- RhPb/H-terminated diamond(001): ML-r2SCAN with HSE06 band edges (remark: this method failed a lab check) n-SBH 4.9 eV
- KSr4CuRu3O12 (P1): ML-r²SCAN estimated band gap 0.0 eV
- Cs3GeTeS3 (C2/m): ML-HSE06 high-frequency dielectric constant ε_∞ 3.7
- tetragonal CdGeAs2(100) covered by cubic YPt3(111): ML-r2SCAN+rVV10 with HSE06 band edges (remark: this method failed a lab check) n-SBH 0.1 eV
- TbNiSi2 (Cmcm): ML-r²SCAN plasma energy 4.8 eV
- amorphous HfSiO4/Cr3Ta interface: ML-r²SCAN (remark: a learned potential made the glass) work of separation W_sep without relaxation 2.0 J/m²
- non-crystalline Hf0.96Sc0.04OxNy (N/(N+O) = 0.29): ML-r2SCAN with HSE06's shift (remark: a learned potential made the glass; this method failed a lab check) estimated Tauc bandgap E_g 3.7 eV
- Zr2NO (R3m): ML-r²SCAN plasma energy 5.0 eV
- CuCoSiS4 (Imma): ML-r²SCAN ε_elec from r2SCAN 12
- non-crystalline Sn0.71Si0.19Zn0.1O1.9: ML-r2SCAN with HSE06's shift (remark: a learned potential made the glass; this method failed a lab check) estimated Tauc bandgap E_g 2.6 eV
- GeO(TeO4) (C2/c): ML-r²SCAN G 64 GPa
- Bi2Si3O9 (P6_3/m), fluorine-on-oxygen substitution, at the chemical potential limit most favorable to the defect: ML-r2SCAN with HSE06 band edges (remark: further charges may be stable) defect formation enthalpy with the Fermi energy at midgap 0.8 eV
- RbY5Se8 (I-4): ML-DD-r2SCANH estimated band gap 2.9 eV
- Au2Ga/Ga2AsSb(110): ML-r²SCAN interface energy per unit area 0.3 J/m²
- amorphous SiO2/HfO2 with an oxide layer of 75% B and 25% Te: ML-r²SCAN (remark: a learned potential made the glass; this method failed a lab check; the HfO2 is largely crystalline) Vth change -0.57 V
- GaAs1−xSbx (x = 0.4375)/In0.5625Ga0.4375As0.0625P0.9375 interface, (110) orientation, at the in-plane lattice constant of InP: ML-HSE06 + SOC (remark: this method failed a lab check) valence-band edge of GaAs0.5625Sb0.4375 above that of In0.5625Ga0.4375As0.0625P0.9375 0.6 eV